Machine-learning estimates, not calculations

wurtzite GaN, Cu on the Ga site beside Ca at a Ga site by surrogate HSE06 -> binding energy (positive if they attract) (between neutral defects) 0.66 eV
β-Ga2O3, As on O's site next to interstitial Cl by ML-predicted HSE06 -> binding energy (positive if they attract) (between neutral defects) 1.26 eV
zinc-blende GaAs, interstitial F atom and substitutional N on the As site side by side by estimated HSE06 (remark: shallow levels aren't counted) -> +1/-1 ionization level above the VBM 0.32 eV
La2O3 (P-3m1), C migration by the vacancy mechanism, hexagonal, on O's site, paired with a vacancy of O, charge -2 by surrogate r2SCAN -> kinetic barrier to long-range diffusion 2.16 eV
HfO2 (Pca21), Mg substituting for Hf next to a Ni atom at an interstitial site by ML-predicted HSE06 (remark: shallow levels aren't counted) -> (+3/+2) level measured from the valence band maximum 0.51 eV
SiC, diffusing In interstitials in the 0 charge state, 3C by ML-r2SCAN -> migration energy 1.95 eV
zinc-blende GaSb, nearest-neighbour configuration of a single F interstitial and O occupying one Sb site by ML-HSE06 (remark: shallow levels aren't counted) -> ε(0/-2) referenced to the valence band edge 0.72 eV
alpha-quartz GeO2 (P3121), Nb on the Ge sublattice and the V_O defect side by side by ML-HSE06 (remark: shallow levels aren't counted) -> +1/0 thermodynamic level below the CBM 1.4 eV
diamond-cubic Ge (Fd-3m), Ga substituting for Ge and the Te-on-Ge substitution on neighbouring sites by ML-estimated HSE06 -> binding energy with pair and constituents neutral 1.58 eV
C (Fd-3m), P on C's site next to interstitial Ni by surrogate HSE06 (remark: shallow levels aren't counted) -> transition level above valence band (+1/0) 2.86 eV
diamond cubic Si (Fd-3m), complex of a Cl interstitial and an extra, interstitial Cr atom by surrogate HSE06 -> binding energy (positive if they attract) (Cl_i(+1) + Cr_i(+1) → Cl_i–Cr_i(+2)) 0.14 eV
InGaZnO4 (P2/m), V_Ga-V_Ga complex, an ordered alloy by estimated HSE06 -> binding energy (positive if they attract) (Fermi level at mid-gap) 1.19 eV
TaN, vacancy-mediated Pt_N (V_N partner), WC-type by surrogate r2SCAN -> migration energy 4.93 eV
anatase TiO2 (I41/amd), Mn_Ti substitutional defect with W occupying one Ti site as its nearest neighbour by ML-HSE06 -> binding energy (positive if they attract) (between neutral defects) 1.4 eV
α-quartz SiO2 (P3221), Lu replacing a Si atom paired with a C interstitial by ML-predicted HSE06 -> binding energy (positive if they attract) (Fermi level at the valence band's top) 0.99 eV
orthorhombic Si2N2O, substitutional Te on the N sublattice beside O at a N site by estimated HSE06 -> binding energy in the neutral charge state 2.63 eV